Estimated by a model fitted to DFT

PtS2(0001) [P-3m1]/MgSiAs2(100) [I-42d] interface by estimated r2SCAN+rVV10 -> ideal work of separation 0.49 J/m²
Ni2Si(001) [Pnma]/Ta3Al2C(110) [P4132] interface by estimated r2SCAN+rVV10 -> ideal work of separation 4.52 J/m²